ML estimates for known or invented materials.

ML-r2SCAN meta-GGA gives ordered ReSn0.5Ge0.5 (#187) an abs((N_↑ − N_↓)/(N_↑ + N_↓)) at EF of 5 %.
ML-r2SCAN meta-GGA gives Fe2 Ge1 Hf1 Mn3 Si2 (#146) an abs((N_↑ − N_↓)/(N_↑ + N_↓)) at EF of 16 %.
ML-r2SCAN meta-GGA gives As4 Ge2 Mo9 Zn3 (#44) an abs((N_↑ − N_↓)/(N_↑ + N_↓)) at EF of 2 %.
ML-r2SCAN meta-GGA gives Cu1 Ga2 In3 Ti10 (#200) an abs((N_↑ − N_↓)/(N_↑ + N_↓)) at EF of 2 %.